Estimates, from a fitted model

# ML-estimated average atomic volume [Å³]; ML-estimated formation enthalpy per atom [eV/atom]
ThSn8P4 = 24.9 -0.33
Cu4NpPd = 14.83 -0.21
Cs2O9Ti2U = 17.62 -3.04
Rb2Te3U = 40.4 -1.22
S3Th = 23.3 -1.76
Br3H4O2Te2Th6 = 21.3 -1.84
Au2GeTh2 = 23.7 -0.79
O11P2U2 = 15.37 -2.92